These calculated values have been blurred a little, so none is exact.

In the case of the Si0.5Ge0.5/Si(110) interface (remark: the alloy is an ordered stand-in), the valence band discontinuity ΔE_v (positive if higher in Si0.5Ge0.5) from approximate DFT-HSE06 is 0.4 eV.
For a Hf vacancy paired with Sn substituting for Hf (VHf–SnHf) in baddeleyite-type hafnium oxide (remark: the host may rearrange around Sn_Hf–v_Hf(-2); Sn_Hf–v_Hf can rearrange into a lower defect), the approximate DFT-r2SCAN metastable (2−/3−) defect level above the top of the valence band is about 1.8 eV.
The approximate DFT-r2SCAN result for the E_mig for 3D diffusion of Cl_i diffusion in corundum alumina (R-3c, charge state -1) (remark: In r2SCAN a form with the displaced host atom further from the guest, or the host further rearranged, lies up to 0.2 eV below the lowest compact form; The r2SCAN search in 270 sites also met a path whose top is at only about 0.8 eV) is about 1.17 eV.
With exchange and correlation described by approximate DFT-r2SCAN, the minimum energy found with respect to the nearest pair for charge -1 and defect–defect distance 3.85 Å for Zn substituting for Al paired with La substituting for Al (ZnAl–LaAl) in corundum (alumina) is about 0.16 eV.
Checked the approximate DFT-r2SCAN conduction band discontinuity ΔE_c (positive if higher in GaAs) for the GaAs/Ge(110) interface and got 0.00 eV.
Entry for Fm-3m Pt(111) grown on Cmc2_1 Mg2PN3(100) (remark: this method failed a lab check: work of separation): approximate r2SCAN+rVV10 ideal work of separation = 1.9 J/m².
For reference, the approximate DFT-HSE06 (3+/+) defect level above the top of the valence band for the O interstitial paired with Cl substituting for C (O_i–Cl_C) in 4H-silicon carbide is 0.44 eV.
Next is a-Ti0.50(Si,Ge)0.50/Si0.5Ge0.5 contact sample 16 with interstitial B in the film (site 2, neighbors: 3 Ti, 2 Ge, 4 Si), where approximate r2SCAN (VASP, relaxed, k points: 4) puts the bulk-to-site segregation energy at about -0.13 eV.
Density functional theory with approximate DFT-HSE06 puts the interface segregation energy E_seg with respect to bulk Si for Sb replacing Ge or Si at the interface between Ge and the Si(111) substrate (1.95×10¹⁴ atoms/cm²) at about 0.0 eV.
If you need the conduction band discontinuity ΔE_c (positive if higher in GaS) for monolayer GaS stacked on monolayer GeH, approximate r2SCAN+rVV10 with HSE06 band edges gives about -0.4 eV.
We consider a (11-21) grain boundary in Ru with S in hole 1 and S in hole 2 and S for its roomy atom and S for its tight atom, for which the approximate r2SCAN (VASP, on a learned potential's structure, mesh ang: 32) per-defect segregation energy is about -2.2 eV.
[approximate DFT-HSE06] The peak energy of the highest guest-atom jump for In migration by the vacancy mechanism in Al2O3 (R-3c, corundum, on Al's site, paired with a vacancy of Al, charge -3) is about 2.41 eV.
The binding energy of the complex (> 0 is attractive) for neutral defects for Ge on Si's site next to Ge on Si's site in diamond cubic Si (Fd-3m), according to approximate DFT-HSE06, is about 0.12 eV.
Note that the approximate r2SCAN+rVV10 unrelaxed separation energy per unit area for monolayer antimonene in contact with Ru(11-20) (remark: the sheet didn't stay whole) is 4.7 J/m².
The table lists the approximate DFT-HSE06 binding energy of the complex (> 0 is attractive) for Fermi energy at the conduction band edge for Al on B's site next to Al on B's site in h-BN (P63/mmc) (remark: Al_B–Al_B(-1) has rearranged away from the named sites; some electrons of Al_B(-2) may be the host's own) as -0.08 eV.
